Surrogate-model predictions

surrogate HSE06 gives a Ni_i-K_i pair in α-alumina an Eb for neutral defects (> 0 is attractive) of 1.2 eV.

ML-estimated HSE06 gives Nb on Ga's site next to Zn on Ga's site in zinc-blende GaAs (F-43m) an Eb for Nb_Ga (q = +2) + Zn_Ga (q = -1) → (Nb_Ga-Zn_Ga) (q = +1) (> 0 is attractive) of 0.57 eV.

ML-estimated HSE06 predicts that a C_i-O_C pair in cubic diamond (carbon) has an Eb for O_C (q = 0) + C_i (q = 0) → (O_C-C_i) (q = 0) (> 0 is attractive) of 5.34 eV.

estimated HSE06 predicts that interstitial Co next to interstitial Ge in diamond-cubic Ge (Fd-3m) has an Eb for Co_i (q = +1) + Ge_i (q = 0) + e⁻ → (Co_i-Ge_i) (q = 0) (> 0 is attractive) of 0.7 eV.

ML-HSE06 predicts that a H_i-La_In pair in bixbyite indium oxide (Ia-3, #206) has an Eb for neutral defects (> 0 is attractive) of 0.18 eV.

surrogate HSE06 predicts that a Cu_i-As_Si pair in diamond cubic silicon (Fd-3m, #227) has an Eb for As_Si (q = +1) + Cu_i (q = 0) → (As_Si-Cu_i) (q = +1) (> 0 is attractive) of 0.04 eV.

ML-HSE06 predicts that a pair made of vanadium at an interstitial site and lithium at an interstitial site in monoclinic hafnium oxide has an Eb for Fermi level at the conduction band minimum (> 0 is attractive) of 0.37 eV.

surrogate HSE06 gives a Cl_C-B_C pair in 3C-silicon carbide (F-43m, #216) an Eb for B_C (q = -1) + Cl_C (q = +1) → (B_C-Cl_C) (q = 0) (> 0 is attractive) of 0.81 eV.